Q: What does ML-r2SCAN+rVV10 give for amorphous Sb22Ge53P5Se20 (remark: a learned potential made the glass)?
A: The density is 5.25 g cm⁻³.

Task: estimate the ML-r2SCAN+rVV10 result for amorphous Si0.66Ba0.34O0.97N0.46 (remark: a learned potential made the glass).
Answer: density 3.89 g cm⁻³

Q: What does ML-r2SCAN+rVV10 give for a-As15Sb22Te54S9 (remark: a learned potential made the glass)?
A: The density is 5.49 g cm⁻³.

Task: estimate the ML-r2SCAN+rVV10 result for amorphous Ti50Mg32Si18 oxide (remark: a learned potential made the glass).
Answer: density 3.40 g cm⁻³

Q: What does ML-r2SCAN+rVV10 give for amorphous Ta87Ge8Ba5 oxide (remark: a learned potential made the glass)?
A: The density is 7.19 g cm⁻³.

Task: estimate the ML-r2SCAN+rVV10 result for amorphous B50Mo30Fe20 oxynitride with 50% N (remark: a learned potential made the glass).
Answer: density 4.21 g cm⁻³

Task: estimate the ML-r2SCAN+rVV10 result for amorphous Si72Ba20Al8 oxynitride with 48% N (remark: a learned potential made the glass).
Answer: density 3.48 g cm⁻³

Q: What does ML-r2SCAN+rVV10 give for a-(WO3)0.568(Bi2O3)0.235(TiO2)0.198 (remark: a learned potential made the glass)?
A: The density is 6.72 g cm⁻³.